Surrogate-model predictions

1. InGaO3(0001) (P63/mmc) grown on PbTi3O7(001) (P21/m): estimated r2SCAN+rVV10 interfacial work of separation 1.1 J/m^2
2. I4/mmm WSi2(110) on Pnma CuSbS2(001): estimated r2SCAN+rVV10 (remark: this method failed a lab check: work of separation) interfacial work of separation 1.4 J/m^2
3. Pm-3m AuZn(100) on P6/mmm BaAg5(0001): estimated r2SCAN+rVV10 interfacial work of separation 2 J/m^2
4. Fm-3m LaSb(100) on F-43m BP(110): estimated r2SCAN+rVV10 (remark: this method failed a lab check: work of separation) interfacial work of separation 1.2 J/m^2
5. ErAs(100) (Fm-3m) grown on TiRu(100) (Pm-3m): estimated r2SCAN+rVV10 interfacial work of separation 2.8 J/m^2
6. NbSb2(10-1) (C2/m) grown on FeNi(100) (P4/mmm): estimated r2SCAN+rVV10 interfacial work of separation 2.4 J/m^2
7. CeO2(110) (Fm-3m) grown on CuGaS2(101) (I-42d): estimated r2SCAN+rVV10 interfacial work of separation 0.8 J/m^2
8. Nb3Sn(110) (Pm-3n) grown on TaS2(0001) (P63/mmc): estimated r2SCAN+rVV10 interfacial work of separation 2.7 J/m^2
9. TiC(100) (Fm-3m) grown on ZrSiS(001) (P4/nmm): estimated r2SCAN+rVV10 interfacial work of separation 0.5 J/m^2
10. Nb2GaC(0001) (P63/mmc) grown on RbH(110) (Fm-3m): estimated r2SCAN+rVV10 (remark: this method failed a lab check: work of separation) interfacial work of separation 1.1 J/m^2
11. Ag3Sn(100) (Pmmn) grown on Sc2C(0001) (P-3m1): estimated r2SCAN+rVV10 interfacial work of separation 2.6 J/m^2
12. BiTi8O7(010) (Cmmm) grown on BaZnF4(110) (Cmc21): estimated r2SCAN+rVV10 (remark: this method failed a lab check: work of separation) interfacial work of separation 0.9 J/m^2